formula, symmetry, system, method, remark, result
yttrium(III) selenide, No. 70, Br_Se, ML-HSE06, further charges may be stable, charge-state transition level (1+/0) referenced to the VBM 2.03 eV
MoSe2 monolayer/Cr(100), -, -, ML-r²SCAN+rVV10, -, rigid work of separation 2.11 J m⁻²
MgAg5, No. 189, -, ML-r2SCAN, -, formation energy -0.09 eV/atom
C10H2Ag4O8, No. 14, -, ML-r²SCAN+rVV10, -, predicted E_g 1.99 eV
ZnSi2O5, No. 4, -, ML-r²SCAN+rVV10, -, hole effective mass m_h* 6.1 m₀
LaI2Cl, No. 63, -, ML-r²SCAN+rVV10, -, hole effective mass m_h* 1.12 m₀
Ba2TiSiP4, No. 15, P_Ti, ML-HSE06, further charges may be stable, charge-state transition level (1+/0) referenced to the VBM 1.11 eV
IrSi(011) [Pnma]/BaTiO3(100) [Amm2], -, -, ML-r²SCAN+rVV10, this method failed a lab check, work of separation W_sep 1.78 J m⁻²
H6C2S3N9(310) surface, No. 204, -, ML-r2SCAN, -, workfunction 5.09 eV
amorphous Al51Ge33Y16 oxide, -, -, ML-HSE06, a learned potential made the glass, predicted E_gap (incl. tail states) 4.98 eV
Zn3In6P8, No. 119, -, ML-r2SCAN, -, electronic dielectric constant 10.1
YAg3F7, No. 8, "v_Ag^{0}, Ag-rich", ML-r2SCAN, -, energy of formation 1.06 eV
RaNbO3, Pm-3m, -, ML-PBEsol, -, bulk resistivity at room temperature 9.1 micro-ohm cm
NiS2 in bilayer form, -, -, ML-r²SCAN+rVV10, this method failed a lab check, ideal work of separation 0.448 J m⁻²
SrLaAuSe3, No. 63, -, ML-r²SCAN+rVV10, without LO-TO splitting, top zone-centre optical mode 176 1/cm
ZnMnSeTe, No. 187, -, ML-r2SCAN, -, modulus of rigidity 18.6 GPa
La2Pt8As(010) surface, No. 38, -, an ML model of the study of adsorption in HSE06 (starting from r²SCAN's structures), -, HSE06 ΔE_ads(H) -1.07 eV
glassy In0.66Ga0.22Hf0.12O1.56, -, -, ML-r²SCAN+rVV10, a learned potential made the glass, formation energy per atom -2.09 eV/atom
RbBa2CeSb4F21(110) surface, No. 82, from the bulk band edges, ML-r2SCAN, -, ionisation energy 7.08 eV
Rb3Bi3SO4, No. 2, -, ML-r²SCAN+rVV10, -, effective mass of electrons 0.76 m₀
glassy Hf0.83Si0.17OxNy (N/(N+O) = 0.29), -, -, ML-r²SCAN with HSE06's shift, a learned potential made the glass; this method failed a lab check, predicted Tauc-plot optical bandgap 3.88 eV
MoSSe monolayer (S side down)/TiSe2, -, -, ML-r²SCAN+rVV10 with HSE06 band edges, this method failed a lab check, n-type Schottky barrier 1.03 eV
BaSrIn, Pnma, (010) surface, ML-PBEsol, -, workfunction 2.69 eV
Ti4Fe3Co, No. 47, "v_Co^{0}, Co-rich", ML-r2SCAN, -, energy of formation 1.92 eV
glassy Fe34N15Zr51, -, -, ML-r2SCAN, a learned potential made the glass, formation energy per atom -0.40 eV/atom
Ge(100) [Fd-3m] contacted by NbAs2(001) [C2/m], -, -, ML-r²SCAN+rVV10 with HSE06 band edges, this method failed a lab check, n-type Schottky barrier 0.68 eV
Al5As3S3, Pmm2, S vacancy, ML-r²SCAN with HSE06 band edges, further charges may be stable, acceptor ionization energy (0/1-) 1.78 eV
Mg5Ti13O30, No. 8, "Mg vacancy migration, ion charge: 3, path: the easiest", ML-r²SCAN+U on a learned potential's paths, -, migration energy 1.41 eV
"interface of Na0.5K0.5NbO3 with Bi0.5Y0.5ScO3, coherently strained to (001)-oriented LaAl0.75Ga0.25O3", -, -, an ML model of a dielectric-dependent hybrid + SOC, this method failed a lab check, conduction band offset ΔE_c (positive if lower in K0.5Na0.5NbO3) 2.11 eV
"interface of La0.5Y0.5Al0.75Sc0.25O3 with KTaO3, coherently strained to (001)-oriented La0.5Y0.5ScO3", -, -, an ML model of a dielectric-dependent hybrid + SOC, this method failed a lab check, conduction band offset ΔE_c (positive if lower in La0.5Y0.5Al0.75Sc0.25O3) -2.81 eV
"C2/c LaNbO4(22-1) on Fd-3m Si(111), fit 2", -, -, ML-r²SCAN+rVV10, this method failed a lab check, work of separation W_sep 1.76 J m⁻²
KLuFeO3, No. 63, -, ML-r2SCAN, -, hole effective mass m_h* 4.0 m₀